Rough figures, taken from calculations and perturbed at random

4H-silicon carbide, N–O complex (N$_{i}$–O$_{i}$) by approximate hybrid DFT (HSE06) (remark: N_i–O_i can rearrange into a lower defect; N_i can rearrange into a lower defect) → binding energy (Fermi level at the valence band maximum, positive if bound) 1.83 eV
HfO2 [Pca21], Y on Hf's site next to interstitial H by approximate hybrid DFT (HSE06) → (2−/0) defect level above the top of the valence band 4.53 eV
corundum alumina, In hopping between interstitial positions, charge state +1 by approximate hybrid DFT (HSE06) → migration barrier height along [0 0 1] 1.29 eV
2H-aluminum nitride, Zr–vacancy complex (Zr$_{Al}$–V$_{Al}$) by approximate hybrid DFT (HSE06) (remark: v_Al can rearrange into a lower defect) → binding energy (Zr$_{Al}$ (q = +1) + V$_{Al}$ (q = -1) ⇌ (Zr$_{Al}$–V$_{Al}$) (q = 0), positive if bound) 1.25 eV
diamond cubic silicon [Fd-3m], C–P complex (C$_{Si}$–P$_{Si}$) by approximate hybrid DFT (HSE06) → binding energy (C$_{Si}$ (q = 0) + P$_{Si}$ (q = +1) + 2 e⁻ ⇌ (C$_{Si}$–P$_{Si}$) (q = -1), positive if bound) 0.21 eV
baddeleyite (zirconia), Ca–Sc complex (Ca$_{Zr}$–Sc$_{Zr}$) by approximate hybrid DFT (HSE06) → binding energy (Ca$_{Zr}$ (q = -2) + Sc$_{Zr}$ (q = -1) ⇌ (Ca$_{Zr}$–Sc$_{Zr}$) (q = -3), positive if bound) -0.06 eV
alpha-quartz germanium dioxide [P3$_{1}$21], N–N complex (N$_{O}$–N$_{O}$) by approximate hybrid DFT (HSE06) → binding energy (N$_{O}$ (q = -1) + N$_{O}$ (q = -1) ⇌ (N$_{O}$–N$_{O}$) (q = -2), positive if bound) -0.79 eV